Machine-learning estimates, not calculations

{"formula": "m-HfO2", "case": "Lu–O defect pair (Lu_Hf–O_i)", "xc": "ML-predicted hybrid DFT (HSE06)", "binding energy (positive if they attract) (Lu_Hf(-1) + O_i(-2) → Lu_Hf–O_i(-3)) [eV]": -0.13}